{"formula": "Rb2S3", "sg": "Cmc21", "case": "at 300 K", "xc": "ML-r2SCAN+rVV10", "100 × τ_4ph⁻¹/τ_total⁻¹ for heat-carrying modes": 11.7}
{"formula": "AgLaSiSe4", "sg": "#4", "case": "at 300 K", "xc": "ML-r2SCAN+rVV10", "100 × τ_4ph⁻¹/τ_total⁻¹ for heat-carrying modes": 15.0}